Surrogate-model predictions

compound; symmetry; system; functional; remark; result
wurtzite GaN; -; extra, interstitial Be atom next to a N atom at an interstitial site; ML-predicted HSE06; shallow levels aren't counted; transition level above valence band (+3/+2) 0.14 eV
hexagonal La2O3; P-3m1; nearest-neighbor pair of interstitial beryllium and a beryllium atom occupying a lanthanum site; surrogate HSE06; shallow levels aren't counted; energy of the +3/+1 transition above the valence band top 0.79 eV
low quartz (SiO2); -; B_Si-O_i complex; ML-predicted HSE06; shallow levels aren't counted; 0/-1 thermodynamic level (from VBM) 3.25 eV
bixbyite In2O3; -; first-neighbour pair formed by Ca at a site normally held by In and B on the In sublattice; estimated HSE06; shallow levels aren't counted; ε(0/-1) referenced to the valence band edge 1.23 eV
zinc-blende GaP; -; I in place of one P atom next to Ti substituting for Ga; ML-estimated HSE06; shallow levels aren't counted; thermodynamic +3/+2 level above the valence band 0.1 eV
β-Si3N4; -; complex of As substituting for Si and Ge in place of one Si atom; estimated HSE06; shallow levels aren't counted; (-1/-3) level measured from the valence band maximum 5.04 eV
4H-SiC; -; Te_C substitutional defect and Sr substituting for C side by side; surrogate HSE06; shallow levels aren't counted; ε(+4/+3) referenced to the valence band edge 0.2 eV
InGaZnO4; P2/m; nearest-neighbor pair of the zinc vacancy and phosphorus in place of one zinc atom, an ordered alloy; surrogate HSE06; shallow levels aren't counted; +2/+1 ionization level above the VBM 0.39 eV
β-Ga2O3; -; extra O atom between lattice sites and F at an interstitial site side by side; ML-estimated HSE06; shallow levels aren't counted; +1/0 level, VBM-referenced 0.98 eV
wurtzite ZnO; -; In on Zn's site next to P on O's site; estimated HSE06; shallow levels aren't counted; +1/0 level relative to the VBM 0.84 eV
rhombohedral LaAlO3; -; substitutional Hf on the Al site adjacent to Ca occupying one Al site; ML-predicted HSE06; shallow levels aren't counted; +2/+1 level, VBM-referenced 0.37 eV
HfZrO4; Pc; Y-on-Zr substitution adjacent to K on the Hf sublattice, an ordered alloy; ML-predicted HSE06; shallow levels aren't counted; -2/-4 level, VBM-referenced 1.9 eV
hexagonal BN; -; Nb at a site normally held by B and an interstitial Cu atom side by side; ML-HSE06; shallow levels aren't counted; position of the +3/+2 level above the VBM 0.94 eV
monoclinic HfO2; P21/c; W_Hf-Be_i complex; ML-predicted HSE06; shallow levels aren't counted; E(0/-1) − E_VBM 4.61 eV
MgO; Fm-3m; O monovacancy next to an extra Ni atom between lattice sites; ML-HSE06; shallow levels aren't counted; transition level for +1/0 relative to the VBM 4.42 eV
tetragonal SrTiO3; -; Fe on Sr's site next to Nb on Ti's site; ML-estimated HSE06; shallow levels aren't counted; +1/0 charge-state transition energy above the VBM 2.93 eV
rutile GeO2; P42/mnm; Br_O substitutional defect and a single Si atom replacing Ge on neighbouring sites; estimated HSE06; shallow levels aren't counted; E(+2/+1) − E_VBM 0.15 eV
diamond; -; Nb on C's site next to interstitial C; ML-estimated HSE06; shallow levels aren't counted; transition level for 0/-1 relative to the VBM 3.28 eV
zinc-blende GaAs; -; nearest-neighbor pair of interstitial Mn and S replacing an As atom; ML-HSE06; shallow levels aren't counted; location of ε(+2/+1) above the valence band edge 0.48 eV
c-Si; -; Y on Si's site next to interstitial Ni; ML-estimated HSE06; shallow levels aren't counted; ε(0/-1) referenced to the valence band edge 0.86 eV
cubic Y2O3; -; As_Y substitution next to a lithium atom at an interstitial site; estimated HSE06; shallow levels aren't counted; thermodynamic -1/-3 level above the valence band 5 eV
fluorite CaF2; -; Al_Ca-Ti_Ca pair; surrogate HSE06; shallow levels aren't counted; position of the +3/+2 level above the VBM 4.03 eV
cubic BAs; F-43m; Ba substituting for B paired with F at an As site; surrogate HSE06; shallow levels aren't counted; transition level above valence band (0/-1) 1.25 eV
wurtzite BeO; -; single Fe atom replacing Be next to the Na interstitial; ML-estimated HSE06; shallow levels aren't counted; ε(0/-1) above the valence band maximum 7.17 eV
2H-WS2; -; S vacancy next to a Fe atom at an interstitial site; ML-predicted HSE06; shallow levels aren't counted; E(+1/0) − E_VBM 0.67 eV
2H-MoS2; P63/mmc; interstitial Cl atom paired with O occupying one S site at nearest-neighbour distance; ML-estimated HSE06; shallow levels aren't counted; transition level above valence band (+1/0) 0.84 eV
monoclinic ZrO2; P21/c; Nb substituting for Zr as a nearest neighbour of the N interstitial; ML-estimated HSE06; shallow levels aren't counted; ε(-2/-3) − E_V 4.93 eV